Estimated by a model fitted to DFT

1. V$_{2}$GaC(0001) (P6$_{3}$/mmc)/YB$_{2}$(10$\bar{1}$1) (P6/mmm): ML-predicted r2SCAN+rVV10 work of separation 3.77 J/m^2
2. film of Mo(110) on ZrO$_{2}$(100) (polar orthorhombic hafnia structure): ML-predicted r2SCAN+rVV10 (remark: this method failed a lab check: a work of adhesion's change between two substrates) work of separation 2.24 J/m^2
3. LaPt$_{2}$(110) (Fd$\bar{3}$m)/Sr$_{2}$Nb$_{2}$O$_{7}$(010) (Cmc2$_{1}$): ML-predicted r2SCAN+rVV10 (remark: this method failed a lab check: work of separation) work of separation 1.38 J/m^2
4. VB(010) (Cmcm)/Pt(110) (Fm$\bar{3}$m): ML-predicted r2SCAN+rVV10 work of separation 5.51 J/m^2